Calculated results with some random noise added

wurtzite ZnO (space group P6_3mc), magnesium–nitrogen defect pair (Mg_{Zn}–N_{O}) | approximate HSE06 (remark: the host may rearrange around Mg_Zn–N_O(+3)) | transition level ε(3+/0) measured down from the CBM: 2.62 eV